Machine-learning estimates, not calculations

- P42/mnm ZnF2(100) on Fm-3m ThO2(110): estimated r2SCAN+rVV10 work of separation 0.83 J/m²
- I4/mmm HfH2(112) on Pmc21 AlGaN2(010) [wurtzite (10-10)]: estimated r2SCAN+rVV10 (remark: this method failed a lab check: work of separation) work of separation 3.22 J/m²
- Pm-3m ErMg(100) on Pa-3 PtAs2(100): estimated r2SCAN+rVV10 (remark: this method failed a lab check: work of separation) work of separation 3.19 J/m²
- Cs(110) on top of Pt(110): estimated r2SCAN+rVV10 work of separation 1.45 J/m²
- ZnO(10-10) on top of Cs₂Se₃(110): estimated r2SCAN+rVV10 work of separation 0.57 J/m²
- P-6m2 ZrTe(10-11) on R-3m Bi(0001): estimated r2SCAN+rVV10 work of separation 1.09 J/m²
- Co₂MnSi(111) on top of TmTl(111): estimated r2SCAN+rVV10 work of separation 3.25 J/m²
- NdPt₂(110) on top of LaRh₂(110): estimated r2SCAN+rVV10 work of separation 3.85 J/m²
- NbSe₂(0001) on top of NbO(100): estimated r2SCAN+rVV10 work of separation 2.33 J/m²
- Sr(10-11) on top of AuSn(10-10): estimated r2SCAN+rVV10 work of separation 2.09 J/m²
- LaCu₂(0001) on top of B₁₃C₂(0001): estimated r2SCAN+rVV10 work of separation 3.23 J/m²
- Pm-3m TaIr3(100) on Im-3m Cs(100): estimated r2SCAN+rVV10 work of separation 1.55 J/m²
- Mo₅Si₃(100) on top of Ag(110): estimated r2SCAN+rVV10 work of separation 2.62 J/m²
- Fm-3m ScS(100) on Fm-3m Be2C(111): estimated r2SCAN+rVV10 (remark: this method failed a lab check: work of separation) work of separation 0.46 J/m²
- CdO(100) on top of Si₂CN₄(100): estimated r2SCAN+rVV10 work of separation 1.93 J/m²
- Nb₃Au(110) on top of Ni(110): estimated r2SCAN+rVV10 work of separation 4.95 J/m²
- P63/mmc Nb2GaC(0001) on P-62m TaN(11-20): estimated r2SCAN+rVV10 work of separation 4.52 J/m²
- P63/mmc Ti2AlC(0001) on Pm-3m HoRh(111): estimated r2SCAN+rVV10 work of separation 3.89 J/m²
- CoSi(110) on top of Pd(110): estimated r2SCAN+rVV10 work of separation 4 J/m²
- B₁₃C₂(01-12) on top of PrHg(100): estimated r2SCAN+rVV10 work of separation 3.96 J/m²
- PdAs₂(110) on top of AlInAs₂(100) [zincblende (110)]: estimated r2SCAN+rVV10 (remark: this method failed a lab check: work of separation) work of separation 1.43 J/m²
- Dy₂O₃(110) on top of GaP(110): estimated r2SCAN+rVV10 work of separation 1.4 J/m²
- Nb(100) on top of TaSe₃(10-1): estimated r2SCAN+rVV10 work of separation 2.68 J/m²
- WN(10-12) on top of CuAu₃(111): estimated r2SCAN+rVV10 work of separation 3.6 J/m²